{"compound": "amorphous tantalum titanium scandium oxide (Ti/(Ta+Ti+Sc) = 0.36, Sc/(Ta+Ti+Sc) = 0.08)", "method": "ML-r2SCAN", "remark": "a learned potential made the glass", "static dielectric constant": 22.0}
{"compound": "CsV14ZnO28(100)", "space_group": "P2_1, No. 4", "system": "from the bulk band edges", "method": "ML-r²SCAN+U", "ionization potential [eV]": 4.25}
{"compound": "Al3Fe8Si4Sn9", "space_group": "Ama2", "method": "ML-r2SCAN", "predicted band gap [eV]": 0.00}
{"compound": "Ba2OTe(001)", "space_group": "P4/nmm, No. 129", "system": "from the bulk band edges", "method": "ML-HSE06", "ionization potential [eV]": 4.46}
{"compound": "KTmZrSe4(021)", "space_group": "P2_1/c, No. 14", "method": "an ML model of the study of adsorption in HSE06+D4 (starting from r²SCAN+rVV10's structures)", "adsorption energy of H by HSE06+D4 [eV]": 0.82}
{"compound": "YAs on 3C-SiC(001)", "method": "ML-r²SCAN with HSE06 band edges", "remark": "this method failed a lab check", "electron barrier [eV]": 0.55}
{"compound": "Ca3Ni6As2P4", "space_group": "Immm, No. 71", "method": "ML-r2SCAN", "formation energy [eV per atom]": -0.82}
{"compound": "RbNbBr3Cl3", "space_group": "R3m, No. 160", "method": "ML-r²SCAN+rVV10", "mean electron effective mass [electron masses]": 1.98}
{"compound": "amorphous Te82Sn14Ti4 oxide", "method": "ML-r2SCAN", "remark": "a learned potential made the glass", "static dielectric constant": 20.8}
{"compound": "1L-SnO contacted by Pt (111)", "method": "ML-r²SCAN+rVV10", "unrelaxed work of separation [J/m²]": 2.43}
{"compound": "AlSiO3", "space_group": "P-31m, No. 162", "system": "nitrogen substitutional on oxygen", "method": "ML-r²SCAN with HSE06 band edges", "remark": "further charges may be stable", "transition level above valence band (0/-1) [eV]": 2.34}
{"compound": "Lu2CoTiO6", "space_group": "P21/c", "method": "ML-r²SCAN+U, without spin-orbit coupling, over all directions", "mean electron effective mass [electron masses]": 6.0}